Machine-learning estimates for possibly hypothetical materials.

[ML-r2SCAN] UAg2 intermetallic (P6/mmm, #191): plasma energy ħω_p = 3.43 eV
[ML-r2SCAN] Ni2CoLi intermetallic (I4/mmm, #139): plasma energy ħω_p = 6.09 eV